Rough figures, taken from calculations and perturbed at random.

What does approximate r2SCAN+rVV10 give for the interfacial work of separation of a Cu6Sn5 (100) [C2/c]/TiO2 (101) [I41/amd] junction (remark: this method failed a lab check: work of separation)? about 0.88 J/m^2.
The approximate r²SCAN value of the 3D migration energy barrier Em for vacancy-assisted diffusion of substitutional nickel on gold sites in fcc Au (remark: 2 of the search's elastic bands or relaxations gave no result, which could hide a lower path) is 0.71 eV.
For Mo migration by the vacancy mechanism in Ti (P63/mmc, hcp, on Ti's site, paired with a vacancy of Ti), we find the approximate r²SCAN vacancy formation energy to be about 2.21 eV.
In this work, the (0/−1) thermodynamic transition level above the valence band edge for the O_i–O_i center in beta-Si3N4 (remark: O_i–O_i can rearrange into a lower defect) at the approximate PBE0 level is about 2.03 eV.
Our approximate HSE estimate of the binding energy of the complex for Fermi level in the middle of the gap (positive = bound) for F on O's site next to interstitial H in alpha-Al2O3 (R-3c) is -0.47 eV.
Estimated 3D migration energy barrier Em for Zn migration by the interstitial mechanism in CaF2 (Fm-3m, fluorite-type, charge 0) (approximate HSE): 1.3 eV.
The value we adopt for the approximate HSE metastable (−2/−3) thermodynamic transition level above the valence band edge of Sr on Hf's site next to a vacancy of O in HfO2 (Pca21) is about 5.0 eV.
Checked the approximate r²SCAN E_rel (Ge site, Si0.5Ge0.5 atomic layer 2, main interface site = 0) for B in place of Ge or Si at the interface of Si0.5Ge0.5 on Si(110) (1.19×10¹⁴ per cm²) (remark: the alloy is an ordered stand-in) and got about 0.05 eV.
For a system consisting of MoSe2 on PbFI (remark: this method failed a lab check: barrier for holes), the approximate r2SCAN+rVV10 with HSE06 band edges valence band offset (bottom layer relative to the top layer) is -1.8 eV.
The approximate HSE value of the metastable (0/−1) thermodynamic transition level below the conduction band edge for the O_i–O_i center in monoclinic HfO2 (P21/c) (remark: O_i–O_i(0) is lower with its parts further apart) is about 3.0 eV.
Property: highest saddle-point energy for solute jumps; system: Ge migration by the vacancy mechanism in Ga2O3 (C2/m, β-phase, on Ga's site, paired with a vacancy of Ga, charge -2); approximate HSE value: 2.86 eV.
The approximate r²SCAN prediction for the vacancy formation energy of vacancy-assisted diffusion of substitutional ruthenium on silver sites in fcc Ag is 0.8 eV.
The approximate HSE binding energy of the complex for (P_Si–C_i)⁰ from P_Si⁺¹ + C_i⁻¹ (positive = bound) for the C_i–P_Si center in diamond cubic Si is 1.2 eV.
The approximate r2SCAN+rVV10 with HSE06 band edges number for the valence band offset (bottom layer relative to the top layer) of 1L-WTe2/1L-MoSeS (remark: this method failed a lab check: barrier for holes) is -1.71 eV.
Property: E_seg (relative to bulk GaN); system: Cd in place of Al or Ga at the interface of Al0.25Ga0.75N on GaN(0001) (2.85×10¹⁴ per cm²); approximate HSE value: about 0.05 eV.
The entry for vacancy-assisted diffusion of substitutional copper on ruthenium sites in hcp Ru records the approximate r²SCAN vacancy formation energy as 2.40 eV.
According to approximate HSE, the conduction band offset (Si relative to Si0.75Ge0.25) for the interface of Si on Si0.75Ge0.25(001) (remark: the alloy is an ordered stand-in) equals about 0.01 eV.
